Calculated results with some random noise added

A complex of C in place of one Si atom and Mg substituting for Si in β-Si3N4 was studied in approximate HSE06, where its transition level above valence band (-1/-2) equals 2.17 eV.

Within approximate HSE06, a single N atom replacing Ge in the first coordination shell of Sn occupying one Ge site in diamond-cubic Ge is found to have a complex binding energy for total charge +1 of 0.8 eV.

A complex of a single Sc atom replacing Si and one Ge atom in place of a host Si atom at nearest-neighbour separation in 4H-SiC was studied in approximate HSE06, where its binding energy in the neutral charge state equals -0.15 eV.

Within approximate HSE06, H at an interstitial site adjacent to the H interstitial in monoclinic ZrO2 in P21/c is found to have a binding energy, neutral complex from neutral partners of 3.18 eV.

Y migration by the vacancy mechanism in Al2O3 in R-3c (corundum, on Al's site, paired with a vacancy of Al, charge -3) was studied in approximate HSE06, where its kinetic barrier to long-range diffusion (in all three dimensions) equals 2.59 eV.

Mg_int in charge state +2 in Ga2O3 (β-phase) was studied in approximate HSE06, where its migration barrier (along [0 1 0]) equals 0.53 eV.

Within approximate HSE06, the Mo_In-H_i pair in bixbyite In2O3 is found to have a thermodynamic +3/+2 level above the valence band of 1.91 eV.

Boron on the germanium site paired with phosphorus replacing a silicon atom in SiGe, ordered as zinc blende (the real alloy is random) was studied in approximate HSE06 (remark: P_Si(+1) can rearrange into a lower defect), where its binding energy, neutral complex from neutral partners equals 0.61 eV.

Within approximate HSE06, a complex of N at an O site and Ta at a Hf site in Hf0.5Zr0.5O2 in hafnia's polar orthorhombic form, with Hf and Zr in alternate (001) planes (remark: the host may rearrange around N_O–Ta_Hf(+6); N_O–Ta_Hf(+6) may not be converged; the host may rearrange around N_O(+5); N_O(+5) may not be converged) is found to have a stabilization energy of the pair in N_O(+5) + Ta_Hf(+1) → N_O–Ta_Hf(+6) of -0.44 eV.

Within approximate HSE06, one C atom in place of a host O atom immediately neighbouring Ca substituting for Hf in monoclinic HfO2 in P21/c (remark: the host may rearrange around C_O–Ca_Hf(+1)) is found to have a distance of the +2/+1 level below the conduction band of 2.24 eV.

A complex of a single Ge atom replacing Si and the Li_i defect at nearest-neighbour separation in diamond cubic Si was studied in approximate HSE06, where its pair binding energy for a Fermi level at mid-gap equals 0.03 eV.

N on Se's site next to a vacancy of Se in bulk 2H-WSe2 was studied in approximate HSE06, where its neutral binding energy equals 0.58 eV.